Estimated by a model fitted to DFT

| formula | symmetry | system | method | binding energy (positive if they attract) (Mn_Hf(0) + Li_i(+1) → Mn_Hf–Li_i(+1)) [eV] |
|---|---|---|---|---|
| monoclinic HfO2 | No. 14 | Mn_Hf–Li_i center | ML-predicted HSE06 | 0.37 |